| Crystal | Symmetry | System | Theory | Remark | Result |
|---|---|---|---|---|---|
| CrNdS₃ | P2₁/c | (001) surface | ML-r²SCAN | - | surface formation energy 0.81 J/m2 |
| Pm-3m TbMg(100) on Fd-3m Si(110), fit 2 | - | - | ML-r2SCAN+rVV10 | this method failed a lab check | interface separation energy 3.00 J/m2 |
| AlIn₂Ba₈ | Immm | (121) surface | ML-r²SCAN | - | workfunction 2.31 eV |
| copper indium diselenide (101) (I-42d) on top of Zn₃Mo₂O₉(10-2) (P2₁/m) | - | - | ML-r2SCAN+rVV10 with HSE06 band edges | - | E_v(film) - E_v(substrate) 2.27 eV |
| TiCu₆Te₂ | I4mm | (001) surface | an ML model of the study of adsorption in HSE06+D4 (starting from r2SCAN's structures) | - | ΔE_ads(CO) at the HSE06-D4 level -0.60 eV |
| SiGe₃–a-Sb₀.₈Mg₀.₂O₂.₂ interface | - | - | ML-r2SCAN with hybrid band edges | a learned potential made the glass; this method failed a lab check | E_c(insulator) - E_c(semiconductor) -0.33 eV |
| amorphous In50Sb21Nb18Ge11 oxide | - | - | ML-r2SCAN+rVV10 | a learned potential made the glass | density 6.05 g/cc |
| FeBSe₃ | Pmm2 | (132) surface | ML-r²SCAN | - | workfunction 5.44 eV |